These calculated values have been blurred a little, so none is exact.

Entry for a vacancy of Se next to interstitial H in zinc-blende ZnSe (F-43m): approximate HSE06 hybrid DFT metastable (-1/0) thermodynamic transition level below the conduction band edge = 1.10 eV.
The approximate HSE06 hybrid DFT value of the binding energy (positive means attraction) for neutral pair from neutral constituents for Au on Si's site next to Sn on Si's site in diamond cubic Si (Fd-3m) is 1.1 eV.
For GeBi2Te4 on WSe2, the band offset CBM(top layer) − CBM(bottom layer) expected from approximate r²SCAN+rVV10 with HSE06 band edges is about -1.30 eV.
The approximate r2SCAN meta-GGA data give the E_seg,min for gold in silver at 750 K as about -0.34 eV.
Turning to P4/nmm BaHI(001) on I-42m Cu2HgGeS4(001), the approximate r²SCAN+rVV10 work of separation per unit area amounts to 0.40 J m⁻².
Approximate HSE06 + spin-orbit coupling | In0.4375Al0.5625As0.9375P0.0625/In0.25Al0.5625Ga0.1875As on InP(001) | band offset VBM(first layer) − VBM(second layer) | about -0.15 eV
With exchange and correlation described by approximate r2SCAN meta-GGA, the minimum computed energy of the pair at 3.56 Å relative to the pair at its shortest separation (total charge 0) for Be_C-S_C in diamond (carbon) is about 2.93 eV.
When indium interstitial migration in calcium difluoride (Fm-3m, #225, fluorite-type, 1+ charge state) (remark: r2SCAN's barrier changed by -0.34 eV from the smaller supercell to the larger, so it may not be converged in the cell's size) is treated with approximate r2SCAN meta-GGA, the 3D migration barrier is about 1.90 eV.
